{"compound": "Pd(001) on LiCl(110) (rock salt structure)", "method": "ML-r2SCAN+rVV10 with HSE06 band edges", "φBn [eV]": 4.14}
{"compound": "Cu (001)/ZrO2 (111) (baddeleyite type) stack", "method": "ML-r2SCAN+rVV10 with HSE06 band edges", "φBn [eV]": 1.26}
{"compound": "Pd(111) on KTaO3(110) (cubic perovskite structure)", "method": "ML-r2SCAN+rVV10 with HSE06 band edges", "φBn [eV]": 0.19}
{"compound": "Hf (0001)/scheelite-structured PbWO4 (101) stack", "method": "ML-r2SCAN+rVV10 with HSE06 band edges", "φBn [eV]": 1.21}
{"compound": "Au(111) on La2SiO5(−101) (X1 oxyorthosilicate structure)", "method": "ML-r2SCAN+rVV10 with HSE06 band edges", "φBn [eV]": 3.69}
{"compound": "Pt3Sn (111)/orthorhombic perovskite-structured YAlO3 (100) stack", "method": "ML-r2SCAN+rVV10 with HSE06 band edges", "φBn [eV]": 3.87}
{"compound": "Sn (100)/fluorite-structured CdF2 (110) stack", "method": "ML-r2SCAN+rVV10 with HSE06 band edges", "φBn [eV]": 0.45}
{"compound": "RuAl (110)/orthorhombic perovskite-structured CaSnO3 (001) stack", "method": "ML-r2SCAN+rVV10 with HSE06 band edges", "φBn [eV]": 0.55}